Rough figures, taken from calculations and perturbed at random

With approximate HSE, we obtain for Ge on Ga's site next to Mg on Ga's site in wurtzite GaN in P63mc an E_b (neutral pair from neutral constituents, positive = bound) of 3.09 eV. With approximate HSE, we obtain for Al on Hf's site next to Sr on Hf's site in HfO2 in Pca21 (remark: the host may rearrange around Al_Hf–Sr_Hf(-1)) an E_b ((Al_Hf–Sr_Hf)′ formed from Al_Hf′ + Sr_Hf^×, positive = bound) of 1.81 eV.